Rough figures, taken from calculations and perturbed at random.

Applied to O incorporated on the As sublattice at the AlAs-on-GaAs(001) interface (1.56 × 10¹⁴ atoms per square centimeter) (remark: a nearly equal site gives another shift), approximate HSE gives the interface segregation energy with respect to a bulk-like site in GaAs as about -1.05 eV.
Entry for substitutional In on Ge or Si sites at the Ge/Si(110) interface (0.8 × 10¹⁴ atoms per square centimeter): approximate r²SCAN interface segregation energy E_seg with respect to bulk Ge = 0.00 eV.
Q: What is the approximate r²SCAN interface segregation energy E_seg with respect to bulk Ge for Cl_i at the Ge/Si0.25Ge0.75(001) heterointerface (1.59 × 10¹⁴ atoms per square centimeter) (remark: another sort of site lies lower; the alloy is an ordered stand-in)? A: -0.2 eV.
What does approximate r²SCAN give for the interface segregation energy E_seg with respect to bulk Si of Al incorporated on Ge or Si sites at the boundary between the Si0.5Ge0.5 layer and the underlying Si(001) (1.69 × 10¹⁴ atoms per square centimeter) (remark: the alloy is an ordered stand-in)? -0.34 eV.
According to approximate r²SCAN, the interface segregation energy with respect to a bulk-like site in InP for Bi replacing As or P at the interface of In0.5Al0.5As grown on InP(001) (1.43 × 10¹⁴ atoms per square centimeter) equals 0.02 eV.
Approximate HSE puts the interface segregation energy E_seg with respect to bulk Si for Bi incorporated on Ge or Si sites at the boundary between the Si0.5Ge0.5 layer and the underlying Si(111) (1.95 × 10¹⁴ atoms per square centimeter) (remark: the alloy is an ordered stand-in) at -0.01 eV.
Method: approximate r²SCAN; property: interface segregation energy E_seg with respect to bulk Si; structure: substitutional In on Ge or Si sites at the Ge/Si(110) interface (1.59 × 10¹⁴ atoms per square centimeter); value: -0.3 eV.
The approximate r²SCAN result for the interface segregation energy with respect to a bulk-like site in Si0.75Ge0.25 of the Si0.75Ge0.25/Si(110) interface containing H interstitials (1.19 × 10¹⁴ atoms per square centimeter) (remark: the alloy is an ordered stand-in) is -0.03 eV.
The approximate r²SCAN number for the interface segregation energy with respect to a bulk-like site in GaAs of Ge replacing Ga or In at the interface of In0.5Ga0.5P grown on GaAs(001) (1.56 × 10¹⁴ atoms per square centimeter) is about -0.03 eV.
Here the interface segregation energy with respect to a bulk-like site in GaAs for Cd replacing Al or Ga at the interface of Al0.5Ga0.5As grown on GaAs(001) (1.56 × 10¹⁴ atoms per square centimeter) is given by approximate HSE as about 0.03 eV.
